ML-r²SCAN+rVV10 with HSE06 band edges gives YNi$_2$(100) on a SrTiO$_3$(100) substrate (remark: this method failed a lab check) a φ$_{Bn}$ of 0.14 eV.

ML-r²SCAN+rVV10 with HSE06 band edges predicts that Pm-3m Pd3Sn(111) on C2/m Ga4GeO8(20-1) (remark: this method failed a lab check) has a φ$_{Bn}$ of -0.08 eV.

ML-r²SCAN+rVV10 with HSE06 band edges predicts that Fm-3m Au(110) on Pnma ThS2(001) (remark: this method failed a lab check) has a φ$_{Bn}$ of 0.48 eV.

ML-r²SCAN+rVV10 with HSE06 band edges gives Pm-3m NdZn(100) on Cm AlGa3N4(010) [wurtzite (11-20)] (remark: this method failed a lab check; 4f levels left out) a φ$_{Bn}$ of 1.52 eV.

ML-r²SCAN+rVV10 with HSE06 band edges predicts that ScAs(100) on a Li$_2$ZrF$_6$(20$\bar{2}$1) substrate (remark: this method failed a lab check) has a φ$_{Bn}$ of 1.36 eV.

ML-r²SCAN+rVV10 with HSE06 band edges gives Mo$_3$Ge(111) on a Ge$_2$Sb$_2$Te$_5$(0001) substrate (remark: this method failed a lab check) a φ$_{Bn}$ of 0.11 eV.

ML-r²SCAN+rVV10 with HSE06 band edges predicts that RuB$_2$(001) on a Ga$_2$Ti$_2$O$_7$(100) [Fd$\bar{3}$m] substrate (remark: this method failed a lab check) has a φ$_{Bn}$ of 0.67 eV.

ML-r²SCAN+rVV10 with HSE06 band edges gives ZrTe$_3$(001) on a cubic ZrO$_2$(110) substrate (remark: this method failed a lab check) a φ$_{Bn}$ of 3.63 eV.

ML-r²SCAN+rVV10 with HSE06 band edges predicts that InTe(111) on a ThO$_2$(110) substrate (remark: this method failed a lab check) has a φ$_{Bn}$ of 2.74 eV.

ML-r²SCAN+rVV10 with HSE06 band edges gives Ta$_2$GaC(0001) on a ZnAs(001) substrate (remark: this method failed a lab check) a φ$_{Bn}$ of 0.76 eV.

ML-r²SCAN+rVV10 with HSE06 band edges predicts that Ru$_5$Si$_3$(100) on a ScPtSb(100) substrate (remark: this method failed a lab check) has a φ$_{Bn}$ of 0.91 eV.

ML-r²SCAN+rVV10 with HSE06 band edges predicts that NbB(010) on a MnF$_2$(100) substrate (remark: this method failed a lab check) has a φ$_{Bn}$ of 2.18 eV.

ML-r²SCAN+rVV10 with HSE06 band edges gives NbIr$_3$(111) on a SrS$_2$(112) substrate (remark: this method failed a lab check) a φ$_{Bn}$ of 1.44 eV.

ML-r²SCAN+rVV10 with HSE06 band edges predicts that Fe$_2$B(101) on a VS$_4$(11$\bar{1}$) substrate (remark: this method failed a lab check) has a φ$_{Bn}$ of 1.07 eV.

ML-r²SCAN+rVV10 with HSE06 band edges predicts that VN(100) on a LaSeF(10$\bar{1}$0) substrate (remark: this method failed a lab check) has a φ$_{Bn}$ of 0.42 eV.

ML-r²SCAN+rVV10 with HSE06 band edges predicts that P63/mmc La(0001) on P63/mmc MoTe2(0001), fit 2 (remark: this method failed a lab check) has a φ$_{Bn}$ of 0.35 eV.